# Output of a DFT surrogate for materials that may not exist

| Formula | Space group | Functional | Average volume per atom [Å3/atom] |
|---|---|---|---|
| Cu2Zn4RuLu2 | I4/mmm, No. 139 | ML-r²SCAN | 16 |